| Compound | Space group | System | Method | Vacuum work function [eV] |
|---|---|---|---|---|
| Mn3FeNi6 | Cm | (10-1) surface | ML-r²SCAN | 4.19 |